Calculated results with some random noise added

approximate HSE06 gives the Cl_O-Hf_Al pair in α-Al2O3 (remark: Cl_O–Hf_Al(0) has rearranged away from the named sites; the host may rearrange around Cl_O–Hf_Al(0); the host may rearrange around Cl_O–Hf_Al(-2)) a E(0/-2) − E_VBM of 7.94 eV.
approximate HSE06 gives the Ge_Zr-N_O complex in m-ZrO2 (remark: Ge_Zr–N_O(+5) has rearranged away from the named sites) a transition level above valence band (+5/+4) of 1.07 eV.
approximate HSE06 gives C on O's site next to Zr on Hf's site in monoclinic HfO2 (remark: C_O–Zr_Hf(+6) has rearranged away from the named sites; C_O–Zr_Hf(+6) may not be converged) a (+6/+4) level measured from the valence band maximum of 2.53 eV.
approximate HSE06 gives the N_O-Si_Sc complex in cubic Sc2O3 in Ia-3 a +4/+3 level, VBM-referenced of 1.69 eV.
approximate HSE06 gives Sc at a Ga site beside C on the Ga site in wurtzite GaN a ε(+1/0) referenced to the valence band edge of 3.2 eV.
approximate HSE06 predicts that a nearest-neighbor pair of the silicon vacancy and substitutional fluorine on the oxygen sublattice in orthorhombic Si2N2O has a -1/-2 level, VBM-referenced of 2.45 eV.
approximate HSE06 gives the P_Si substitutional defect paired with a single H interstitial at nearest-neighbour distance in zinc-blende SiGe in F-43m (an ordered alloy) (remark: P_Si–H_i(+2) can rearrange into a lower defect) a ε(+2/0) above the valence band maximum of 0.27 eV.
approximate HSE06 gives interstitial N and Si at a site normally held by Al on neighbouring sites in wurtzite AlN a thermodynamic +1/0 level above the valence band of 1.41 eV.
approximate HSE06 predicts that a complex of a phosphorus atom occupying a silicon site and a vacant oxygen site in hafnon, HfSiO4 has a location of ε(+1/-1) above the valence band edge of 5.22 eV.
approximate HSE06 gives Li at a Zn site next to a H_i interstitial in InGaZnO4 in P2/m (an ordered alloy) a +1/0 level, VBM-referenced of -0.25 eV.
approximate HSE06 predicts that the oxygen vacancy beside a vacancy on the germanium site in alpha-quartz GeO2 in P3121 (remark: the host may rearrange around v_Ge–v_O(0); v_Ge–v_O(0) may not be converged; v_Ge–v_O can rearrange into a lower defect) has a transition level above valence band (0/-2) of 3.54 eV.
approximate HSE06 gives one Au atom in place of a host Si atom and P occupying one Si site on neighbouring sites in silicon a ε(+1/0) referenced to the valence band edge of 0.48 eV.
approximate HSE06 gives N on O's site next to a vacancy of La in rhombohedral perovskite LaAlO3 a transition level for +3/+2 relative to the VBM of 0.5 eV.
approximate HSE06 gives a complex of a Si atom occupying a Ga site and a vacant P site in zinc-blende GaP (remark: Si_Ga–v_P can rearrange into a lower defect) a transition level above valence band (0/-1) of 1.59 eV.
approximate HSE06 gives Ge substituting for Si next to a V_Si vacancy in beta-Si3N4 (remark: Ge_Si–v_Si can rearrange into a lower defect) an energy of the 0/-1 transition above the valence band top of 0.73 eV.
approximate HSE06 gives an Ag atom occupying a Zn site next to Na on the Zn site in zinc-blende ZnS in F-43m a thermodynamic 0/-1 level above the valence band of 0.82 eV.